{"formula": "HfIn2Ru", "sg": "I-4m2", "case": "(215) surface", "xc": "ML-DFT (r2SCAN)", "surface energy σ [J/m²]": 1.16}
{"formula": "Zr3Pd2Al4", "sg": "C2/m", "case": "(131) surface", "xc": "ML-DFT (PBEsol)", "workfunction [eV]": 4.19}